Surrogate-model predictions

When Zr substituting C and migrating via a C vacancy with charge -1 in C (diamond-cubic) is calculated with ML-HSE06, the kinetic barrier to long-range diffusion is 8.94 eV. When Re migration by the vacancy mechanism in SnO2 (P42/mnm) (rutile, on Sn's site, paired with a vacancy of Sn, charge -4) is calculated with ML-predicted r2SCAN, the long-range migration barrier is 3.25 eV. We ran ML-HSE on vacancy-mediated vanadium diffusion on the Si sublattice in 4H-silicon carbide (net charge 0) and found that its migration barrier is 5.32 eV. When the +2 state of interstitially diffusing Sn in rhombohedral LaAlO3 is calculated with ML-r2SCAN, the energy barrier for diffusion (excluding formation) is 1.41 eV. We ran ML-estimated r2SCAN on Se migration by the vacancy mechanism in ZrSiO4 (I41/amd) (zircon-type, on O's site, paired with a vacancy of O, charge +2) and found that its activation energy for migration is 2.72 eV. We ran ML-HSE06 on interstitial Be atoms in charge state 0 in cuprite Cu2O and found that its hopping barrier for long-range diffusion is 0.66 eV. We ran ML-estimated HSE06 on interstitial molybdenum diffusion in InGaAs2 (P-4m2) (ordered zinc-blende, charge +1) and found that its migration barrier is 0.76 eV. We ran ML-r2SCAN on Pd substituting Ta and migrating via a Ta vacancy in rock-salt TaC and found that its diffusion barrier is 4.14 eV. We ran ML-estimated r2SCAN on Se(O) diffusing via V(O) in charge state +2 in TiO2 (I41/amd) (anatase) and found that its migration energy is 2.18 eV. When the +2 state of interstitial Ru in Si (diamond-cubic) is calculated with ML-estimated r2SCAN, the migration enthalpy is 1.18 eV. When the interstitial Pd atom in the +1 charge state in BAs (zinc-blende) is calculated with surrogate r2SCAN, the migration barrier is 0.96 eV. When interstitial Sn in charge state +2 in ZnSe (F-43m) (zinc-blende) is calculated with estimated r2SCAN, the kinetic barrier to long-range diffusion is 1.1 eV. When interstitial Pt diffusion in ZnO (P63mc) (wurtzite, charge +2) is calculated with ML-estimated r2SCAN, the migration barrier is 1.14 eV. When In_N with a neighbouring V_N in rock-salt ZrN is calculated with estimated r2SCAN, the activation energy for migration is 3.94 eV. We ran surrogate r2SCAN on silicon migration by the interstitial mechanism in Ge (Fd-3m) (diamond-cubic, charge +2) and found that its activation energy for migration is 1.03 eV. When interstitially diffusing Pt with charge 0 in ZnS (zinc-blende) is calculated with ML-estimated HSE06, the migration barrier is 0.88 eV. When the +4 state of interstitial Ti in ZrO2 (tetragonal) is calculated with surrogate r2SCAN, the hopping barrier for long-range diffusion is 2.15 eV. We ran estimated HSE06 on the -1 state of Cl(As) diffusing via V(As) in zinc-blende GaAs and found that its diffusion barrier is 2.94 eV. We ran ML-r2SCAN on vacancy-assisted Mo on In sites (with V_In) carrying total charge 0 in InP (F-43m) (zinc-blende) and found that its migration barrier is 2.02 eV. We ran ML-r2SCAN on Pd(i) in charge state +3 in In2O3 (Ia-3) (bixbyite) and found that its migration barrier is 1.22 eV. We ran estimated r2SCAN on Hf_N + V_N complex in TaN (WC-type) and found that its kinetic barrier to long-range diffusion is 4.96 eV. We ran ML-estimated HSE06 on the +5 state of interstitial As in Sc2O3 (Ia-3) (bixbyite) and found that its long-range migration barrier is 2.15 eV. We ran ML-predicted r²SCAN on diffusion of interstitial vanadium in zinc telluride (q=+2) and found that its migration barrier is 1.25 eV. We ran ML-predicted r2SCAN on diffusing Cr interstitials carrying total charge +2 in rhombohedral YOF and found that its rate-limiting migration barrier is 1.73 eV.